Machine-learning estimates, not calculations

Formula  Method  Remark  Result
Pbcn W2C(111) on P21/m MoTe2(001)  ML-estimated r2SCAN+rVV10  -  work of separation per unit area 1.7 J/m^2
BaF2(111) [Fm-3m] on top of CdP2(100) [Pna2_1]  ML-estimated r2SCAN+rVV10  -  work of separation per unit area 0.4 J/m^2
ZrRh3(100) [Pm-3m] on top of NiGe(001) [Pnma]  ML-estimated r2SCAN+rVV10  -  work of separation per unit area 3.9 J/m^2
Al(100) [Fm-3m] on top of LaH2(110) [Fm-3m]  ML-estimated r2SCAN+rVV10  -  work of separation per unit area 1.3 J/m^2
Ag(100) [Fm-3m] on top of Zr3O(0001) [R-3c]  ML-estimated r2SCAN+rVV10  -  work of separation per unit area 3.1 J/m^2
Co(0001) in contact with Ta2Si(101)  ML-estimated r2SCAN+rVV10  this method has passed no lab check, and failed one on pairs that react  interface separation energy 4.2 J/m^2
Cu3Al(021) [Pmmn] on top of RbLaO2(10-14) [R-3m]  ML-estimated r2SCAN+rVV10  this method failed a lab check: work of separation  work of separation per unit area 0.9 J/m^2
P63mc ZnO(11-20) on R-3m Ba3V2O8(01-15)  ML-estimated r2SCAN+rVV10  -  work of separation per unit area 0.9 J/m^2
P6/mmm YCo5(0001) on P4/mbm Ta3B2(110)  ML-estimated r2SCAN+rVV10  -  work of separation per unit area 4.8 J/m^2
LiGa(110) [Fd-3m] on top of Si2CN4(100) [Aea2]  ML-estimated r2SCAN+rVV10  this method failed a lab check: work of separation  work of separation per unit area 1.3 J/m^2
Im-3m Cr(110) on P21/c XeF4(10-2)  ML-estimated r2SCAN+rVV10  this method failed a lab check: work of separation  work of separation per unit area 8.1 J/m^2
CaCN2(01-12) [R-3m] on top of YNiSb(110) [F-43m]  ML-estimated r2SCAN+rVV10  -  work of separation per unit area 1.1 J/m^2
Sr(001) in contact with B-terminated MgB2(10−14)  ML-estimated r2SCAN+rVV10  this method has passed no lab check, and failed one on pairs that react  interface separation energy 1.7 J/m^2
TiSe2(0001) [P-3m1] on top of GdVO4(100) [I4_1/amd]  ML-estimated r2SCAN+rVV10  this method failed a lab check: work of separation  work of separation per unit area 0.3 J/m^2
YSi(010) [Cmcm] on top of NiSb(10-11) [P6_3/mmc]  ML-estimated r2SCAN+rVV10  -  work of separation per unit area 3.2 J/m^2
Ti3SiC2(10-12) [P6_3/mmc] on top of MoSi2(001) [I4/mmm]  ML-estimated r2SCAN+rVV10  -  work of separation per unit area 3.5 J/m^2
NbRh3(100) [Pm-3m] on top of Ti2AlC(0001) [P6_3/mmc]  ML-estimated r2SCAN+rVV10  -  work of separation per unit area 5.7 J/m^2
TmIn3(100) [Pm-3m] on top of TiAl(001) [P4/mmm]  ML-estimated r2SCAN+rVV10  -  work of separation per unit area 3.4 J/m^2
I-42d CuBSe2(103) on P4/mbm RbAlF4(100)  ML-estimated r2SCAN+rVV10  -  work of separation per unit area 0.4 J/m^2
ScPt3(111) [Pm-3m] on top of Mg2PN3(100) [Cmc2_1]  ML-estimated r2SCAN+rVV10  this method failed a lab check: work of separation  work of separation per unit area 1.6 J/m^2
Pm-3m TmIn3(100) on I4/m Nb5Se4(100)  ML-estimated r2SCAN+rVV10  -  work of separation per unit area 0.9 J/m^2
BeTe(100) [F-43m] on top of BaTe2(101) [I4/mcm]  ML-estimated r2SCAN+rVV10  -  work of separation per unit area 0.8 J/m^2
Re(0001) on YAlO3(010) (orthorhombic perovskite structure)  ML-estimated r2SCAN+rVV10  this method failed a lab check: a work of adhesion's change between two substrates  interface separation energy 2 J/m^2
BaMoO3(111) [Pm-3m] on top of CaPdF6(01-12) [R-3]  ML-estimated r2SCAN+rVV10  this method failed a lab check: work of separation  work of separation per unit area 4.7 J/m^2
TiGa3(112) [I4/mmm] on top of ZnTiO3(10-14) [R-3]  ML-estimated r2SCAN+rVV10  this method failed a lab check: work of separation  work of separation per unit area 1.2 J/m^2
Ca(110) [Fm-3m] on top of ThNi2(0001) [P6/mmm]  ML-estimated r2SCAN+rVV10  -  work of separation per unit area 2.8 J/m^2
MgO(100) [Fm-3m] on top of CaIn2P2(10-10) [P6_3/mmc]  ML-estimated r2SCAN+rVV10  -  work of separation per unit area 0.4 J/m^2
LiTl(111) [Pm-3m] on top of Pt(111) [Fm-3m]  ML-estimated r2SCAN+rVV10  -  work of separation per unit area 3.1 J/m^2
NdGa2(0001) [P6/mmm] on top of ZrSe2(0001) [P-3m1]  ML-estimated r2SCAN+rVV10  this method failed a lab check: work of separation  work of separation per unit area 1.7 J/m^2
AgMg(110) in contact with layered boron nitride-type BN(0001)  ML-estimated r2SCAN+rVV10  this method failed its lab check  interface separation energy 0.3 J/m^2
BaNb7O9(001) [P4/mmm] on top of Co(10-10) [P6_3/mmc]  ML-estimated r2SCAN+rVV10  -  work of separation per unit area 2.1 J/m^2
Fm-3m LaBi(100) on P4/mmm NbIr(101)  ML-estimated r2SCAN+rVV10  -  work of separation per unit area 2.2 J/m^2